Machine-learning estimates, not calculations

crystal & functional & remark & work of separation [J/m^2] \\
\hline
BaNbO$_{3}$(111) on a MoC(11$\bar{2}$0) substrate & ML-predicted r2SCAN+rVV10 & - & 3.76 \\
P63/mmc Mo2GaC(0001) on Ibam SiS2(100) & ML-predicted r2SCAN+rVV10 & this method failed a lab check: work of separation & 2.09 \\
R-3m Pt3Te4(0001) on R-3 MgPSe3(0001) & ML-predicted r2SCAN+rVV10 & this method failed a lab check: work of separation & 0.26 \\
P-6m2 MoC(11-20) on P213 RhSi(111) & ML-predicted r2SCAN+rVV10 & - & 4.16 \\
LaGa$_{2}$(0001) on a Ta$_{4}$AlC$_{3}$(0001) substrate & ML-predicted r2SCAN+rVV10 & - & 3.65 \\
Zr$_{3}$Al$_{3}$C$_{5}$(0001) on an YSi(010) substrate & ML-predicted r2SCAN+rVV10 & - & 1.92 \\
RuAl(110) on a Mg$_{2}$V$_{2}$O$_{7}$(001) substrate & ML-predicted r2SCAN+rVV10 & this method failed a lab check: work of separation & 1.33 \\
Cmcm YGe(111) on P63/mmc Nb2AlC(10-10) & ML-predicted r2SCAN+rVV10 & - & 1.78 \\
V$_{3}$B$_{4}$(001) on a ZnCl$_{2}$(100) substrate & ML-predicted r2SCAN+rVV10 & this method failed a lab check: work of separation & 1.66 \\
P4/mmm MnGa(001) on Pm-3m PbTiO3(100) & ML-predicted r2SCAN+rVV10 & this method failed a lab check: work of separation & 2.49 \\
Fm-3m Co2MnAl(111) on P-3m1 BaMg2Sb2(0001) & ML-predicted r2SCAN+rVV10 & this method failed a lab check: work of separation & 2.14 \\
Nb(110) on a Th(110) substrate & ML-predicted r2SCAN+rVV10 & - & 2.86 \\
P63/mmc Pm(0001) on R-3c Cr2O3(01-12) & ML-predicted r2SCAN+rVV10 & this method failed a lab check: work of separation & 2.35 \\
Be(0001) on a SrGeTeO$_{6}$(0001) substrate & ML-predicted r2SCAN+rVV10 & this method failed a lab check: work of separation & 0.45 \\
Cu(111) on a ZrMo$_{2}$O$_{8}$(20$\bar{1}$) substrate & ML-predicted r2SCAN+rVV10 & this method failed a lab check: work of separation & 1 \\
Sr(001) on Al-ended Nb2AlC(0001) (211 MAX structure) & ML-predicted r2SCAN+rVV10 & this method has passed no lab check, and failed one on pairs that react & 1.55 \\